Cd₂HgS₂Se (Cmc2₁), hydrogen interstitial | ML-HSE06 (remark: further charges may be stable) | transition level ε(0/+1) measured from the VBM 1.4 eV